Estimates for ideal, clean interfaces

[surrogate r2SCAN+rVV10] RhTe(10-11) deposited on MgAu(100): ideal work of separation = 2.5 J m-2
[surrogate r2SCAN+rVV10] Mo2GaC(10-10) deposited on δ-NbN(100): ideal work of separation = 2 J m-2
[surrogate r2SCAN+rVV10] Pm-3m LaCd(100) on P-4m2 Si3Ge(110) [diamond structure (100)] (remark: this method failed a lab check: work of separation): ideal work of separation = 3.2 J m-2
[surrogate r2SCAN+rVV10] ZrIr3(100) deposited on Pt2Si(100): ideal work of separation = 4.1 J m-2
[surrogate r2SCAN+rVV10] ZrTe(10-10) deposited on ScSb(100): ideal work of separation = 0.3 J m-2
[surrogate r2SCAN+rVV10] P-62m SrAs(10-10) on Fm-3m PbS(100): ideal work of separation = 1.1 J m-2
[surrogate r2SCAN+rVV10] YPt3(100) deposited on NbIr3(111): ideal work of separation = 4.6 J m-2
[surrogate r2SCAN+rVV10] Pm-3n V3Ge(111) on Cccm SrGa2Te4(010) (remark: this method failed a lab check: work of separation): ideal work of separation = 1.3 J m-2
[surrogate r2SCAN+rVV10] RuAl(100) deposited on FeAl3Si2(110): ideal work of separation = 5.5 J m-2
[surrogate r2SCAN+rVV10] Ta2Se(001) deposited on CaMg2Bi2(0001) (remark: this method failed a lab check: work of separation): ideal work of separation = 0.5 J m-2
[surrogate r2SCAN+rVV10] Pt2B(0001) deposited on TmAu(111): ideal work of separation = 3.6 J m-2
[surrogate r2SCAN+rVV10] I41/amd Zr9S2(001) on I4/mmm Sr4As2O(001) (remark: this method failed a lab check: work of separation): ideal work of separation = 1.7 J m-2
[surrogate r2SCAN+rVV10] N-terminated tungsten carbide-structured TaN(10−12) covered by Re(0001) (remark: this method has passed no lab check, and failed one on pairs that react): ideal work of separation = 3.1 J m-2
[surrogate r2SCAN+rVV10] Ir(001) on BeO(11−20) (wurtzite structure) (remark: this method failed a lab check: a work of adhesion's change between two substrates): ideal work of separation = 1.1 J m-2
[surrogate r2SCAN+rVV10] Fm-3m NdSe(100) on Pm-3n Mo3Ge(110): ideal work of separation = 2.5 J m-2
[surrogate r2SCAN+rVV10] NiSb2(101) deposited on BaAl2O4(0001) (remark: this method failed a lab check: work of separation): ideal work of separation = 0.6 J m-2
[surrogate r2SCAN+rVV10] YPt3(100) deposited on Ca2Nb2O7(110) (remark: this method failed a lab check: work of separation): ideal work of separation = 1.1 J m-2
[surrogate r2SCAN+rVV10] Pm-3m PdCu3(100) on P21/m Ta2Se3(10-1): ideal work of separation = 1.4 J m-2
[surrogate r2SCAN+rVV10] NbO(100) deposited on SmRh(111): ideal work of separation = 3.5 J m-2
[surrogate r2SCAN+rVV10] BaPd(010) deposited on WSi2(101): ideal work of separation = 1.7 J m-2
[surrogate r2SCAN+rVV10] Fe3O4(110) deposited on Sn(100): ideal work of separation = 0.9 J m-2
[surrogate r2SCAN+rVV10] IrO2(100) deposited on Sr2Nb5O9(001): ideal work of separation = 2.4 J m-2
[surrogate r2SCAN+rVV10] Im-3m Mo(100) on P4/mcc NbTe4(100): ideal work of separation = 2.6 J m-2
[surrogate r2SCAN+rVV10] Fm-3m HfN(100) on Cmcm ZrSi2(001): ideal work of separation = 2.1 J m-2
[surrogate r2SCAN+rVV10] trigonal Pr2O3(0001) deposited on GaP(111)B: ideal work of separation = 1.2 J m-2
[surrogate r2SCAN+rVV10] In(101) deposited on Sr2TiO4(110) (remark: this method failed a lab check: work of separation): ideal work of separation = 0.6 J m-2
[surrogate r2SCAN+rVV10] YPt2(111) deposited on PbTe(100) (remark: this method failed a lab check: work of separation): ideal work of separation = 1.8 J m-2
[surrogate r2SCAN+rVV10] CuAl(11-2) deposited on Tl(10-11): ideal work of separation = 1.3 J m-2
[surrogate r2SCAN+rVV10] LaRh2(110) deposited on ZrSi2(010): ideal work of separation = 4.4 J m-2
[surrogate r2SCAN+rVV10] Fe3Al2Si4(001) deposited on TcP3(100) (remark: this method failed a lab check: work of separation): ideal work of separation = 2.9 J m-2
[surrogate r2SCAN+rVV10] GdScO3(100) deposited on La2Si2O7(011): ideal work of separation = 1.1 J m-2
[surrogate r2SCAN+rVV10] I4/mmm Mn2Au(001) on Pmc21 AlInN2(010) [wurtzite (10-10)] (remark: this method failed a lab check: work of separation): ideal work of separation = 2.4 J m-2